Output of a DFT surrogate for known or invented materials (not calculations).

Calculations on As in Cu at 500 K with ML-r2SCAN yield a GB segregation free energy of -0.6 eV.
With ML-r2SCAN, we obtain for Ca in Pd at 850 K a GB segregation free energy of -0.5 eV.
With ML-r2SCAN, we obtain for O in Cu at 500 K a GB segregation free energy of -0.9 eV.
Calculations on silver containing dissolved thallium at 750 kelvin with ML-r2SCAN yield a GB segregation free energy of -0.2 eV.
With ML-r2SCAN, we obtain for platinum containing dissolved mercury at 550 kelvin a GB segregation free energy of -0.3 eV.
With ML-r2SCAN, we obtain for Cl in hcp Co at 600 K a GB segregation free energy of -1.1 eV.
Calculations on ruthenium containing dissolved iodine at 700 kelvin with ML-r2SCAN yield a GB segregation free energy of -1.4 eV.
Calculations on aluminum containing dissolved yttrium at 800 kelvin with ML-r2SCAN yield a GB segregation free energy of -0.9 eV.
With ML-r2SCAN, we obtain for Li in hcp Co at 650 K a GB segregation free energy of -0.2 eV.
With ML-r2SCAN, we obtain for aluminum containing dissolved rhenium at 650 kelvin a GB segregation free energy of -0.3 eV.
Calculations on aluminum containing dissolved chlorine at 650 kelvin with ML-r2SCAN yield a GB segregation free energy of -1.4 eV.
With ML-r2SCAN, we obtain for aluminum containing dissolved lithium at 450 kelvin a GB segregation free energy of -0.2 eV.
Calculations on cobalt containing dissolved palladium at 400 kelvin with ML-r2SCAN yield a GB segregation free energy of -0.3 eV.
With ML-r2SCAN, we obtain for copper containing dissolved antimony at 800 kelvin a GB segregation free energy of -0.7 eV.
Calculations on aluminum containing dissolved tellurium at 750 kelvin with ML-r2SCAN yield a GB segregation free energy of -1.1 eV.
With ML-r2SCAN, we obtain for palladium containing dissolved sulfur at 600 kelvin a GB segregation free energy of -1.1 eV.
Calculations on Al in Pt at 600 K with ML-r2SCAN yield a GB segregation free energy of 0.0 eV.
With ML-r2SCAN, we obtain for aluminum containing dissolved phosphorus at 650 kelvin a GB segregation free energy of -0.6 eV.
With ML-r2SCAN, we obtain for palladium in hexagonal close-packed cobalt at 700 K a GB segregation free energy of -0.3 eV.
Calculations on ruthenium containing dissolved tellurium at 700 kelvin with ML-r2SCAN yield a GB segregation free energy of -1.0 eV.
With ML-r2SCAN, we obtain for Cr in Ta at 750 K a GB segregation free energy of -0.6 eV.
Calculations on ruthenium in hexagonal close-packed cobalt at 900 K with ML-r2SCAN yield a GB segregation free energy of -0.2 eV.
Calculations on chlorine in hexagonal close-packed cobalt at 500 K with ML-r2SCAN yield a GB segregation free energy of -1.1 eV.
With ML-r2SCAN, we obtain for Sb in W at 550 K a GB segregation free energy of -1.8 eV.
Calculations on tungsten containing dissolved osmium at 600 kelvin with ML-r2SCAN yield a GB segregation free energy of -1.2 eV.
Calculations on Zr in Ag at 600 K with ML-r2SCAN yield a GB segregation free energy of -0.1 eV.
Calculations on palladium containing dissolved calcium at 750 kelvin with ML-r2SCAN yield a GB segregation free energy of -0.5 eV.
With ML-r2SCAN, we obtain for V in W at 700 K a GB segregation free energy of -0.2 eV.
Calculations on Ga in Ag at 700 K with ML-r2SCAN yield a GB segregation free energy of -0.2 eV.
With ML-r2SCAN, we obtain for nickel containing dissolved lanthanum at 850 kelvin a GB segregation free energy of -2.2 eV.
Calculations on palladium containing dissolved chlorine at 650 kelvin with ML-r2SCAN yield a GB segregation free energy of -0.9 eV.
Calculations on silver containing dissolved fluorine at 400 kelvin with ML-r2SCAN yield a GB segregation free energy of -0.7 eV.